Rough figures, taken from calculations and perturbed at random.

For Au migration by the vacancy mechanism in Ni (Fm-3m, fcc, on Ni's site, paired with a vacancy of Ni), the approximate r2SCAN meta-GGA solute–vacancy pair binding energy (negative = repulsive) is 0.3 eV.
Note on vanadium migration by the vacancy mechanism in Nb (Im-3m, bcc, on Nb's site, paired with a vacancy of Nb): solute–vacancy pair binding energy (negative = repulsive) with approximate r2SCAN meta-GGA is about 0.15 eV.
Here the solute–vacancy pair binding energy (negative = repulsive) for vacancy-assisted diffusion of substitutional Si on Cu sites in Cu (Fm3̄m, no. 225, fcc) is given by approximate r2SCAN meta-GGA as about 0.16 eV.
Entry for Pt migration by the vacancy mechanism in Mo (Im-3m, bcc, on Mo's site, paired with a vacancy of Mo): approximate r2SCAN meta-GGA solute–vacancy pair binding energy (negative = repulsive) = 0.70 eV.
With approximate r2SCAN meta-GGA, the solute–vacancy pair binding energy (negative = repulsive) for vacancy-assisted diffusion of substitutional Sn on Ru sites in Ru (P6₃/mmc, no. 194, hcp) is 0.6 eV.
Note that the approximate r2SCAN meta-GGA solute–vacancy pair binding energy (negative = repulsive) for vacancy-assisted diffusion of substitutional Cu on Ti sites in Ti (P6₃/mmc, no. 194, hcp) is about 0.08 eV.
At the approximate r2SCAN meta-GGA level, the solute–vacancy pair binding energy (negative = repulsive) for vacancy-assisted diffusion of substitutional Zn on Mo sites in Mo (Im3̄m, no. 229, bcc) is about 0.2 eV.
Approximate r2SCAN meta-GGA solute–vacancy pair binding energy (negative = repulsive) for Ru migration by the vacancy mechanism in Al (Fm-3m, fcc, on Al's site, paired with a vacancy of Al): about -0.03 eV.
We report the approximate r2SCAN meta-GGA solute–vacancy pair binding energy (negative = repulsive) for Mn migration by the vacancy mechanism in Al (Fm-3m, fcc, on Al's site, paired with a vacancy of Al) as about 0.0 eV.
Q: What is the approximate r2SCAN meta-GGA solute–vacancy pair binding energy (negative = repulsive) for vacancy-assisted diffusion of substitutional Ru on Pt sites in Pt (Fm3̄m, no. 225, fcc) (remark: The final single points moved r2SCAN's barrier by -0.27 eV, so it depends on the k-points, or on which electronic state a run finds)? A: 0.2 eV.
For the solute–vacancy pair binding energy (negative = repulsive) for Ti migration by the vacancy mechanism in Mo (Im-3m, bcc, on Mo's site, paired with a vacancy of Mo), the approximate r2SCAN meta-GGA value is -0.02 eV.
For the solute–vacancy pair binding energy (negative = repulsive) for vacancy-assisted diffusion of substitutional Ga on Mo sites in Mo (Im3̄m, no. 229, bcc), the approximate r2SCAN meta-GGA value is about 0.32 eV.
We consider vacancy-assisted diffusion of substitutional Sn on Pt sites in Pt (Fm3̄m, no. 225, fcc), for which the approximate r2SCAN meta-GGA solute–vacancy pair binding energy (negative = repulsive) is about 0.14 eV.
For the solute–vacancy pair binding energy (negative = repulsive) of Co migration by the vacancy mechanism in Ru (P63/mmc, hcp, on Ru's site, paired with a vacancy of Ru), approximate r2SCAN meta-GGA yields 0.11 eV.
We report the approximate r2SCAN meta-GGA solute–vacancy pair binding energy (negative = repulsive) for vacancy-assisted diffusion of substitutional Si on Ag sites in Ag (Fm3̄m, no. 225, fcc) as about 0.0 eV.
With the approximate r2SCAN meta-GGA functional, the solute–vacancy pair binding energy (negative = repulsive) for vacancy-assisted diffusion of substitutional In on Ru sites in Ru (P6₃/mmc, no. 194, hcp) works out to 0.50 eV.
Based on approximate r2SCAN meta-GGA, the solute–vacancy pair binding energy (negative = repulsive) for vacancy-assisted diffusion of substitutional Sn on W sites in W (Im3̄m, no. 229, bcc) is estimated at about 0.94 eV.
What does approximate r2SCAN meta-GGA give for the solute–vacancy pair binding energy (negative = repulsive) of Sn migration by the vacancy mechanism in Al (Fm-3m, fcc, on Al's site, paired with a vacancy of Al)? about 0.30 eV.
